Estimated by a model fitted to DFT

I4/mmm Ca4P2O(110) on P42/mnm TiO2(110) by ML-estimated r²SCAN+rVV10 -> ideal work of separation 0.9 J m-2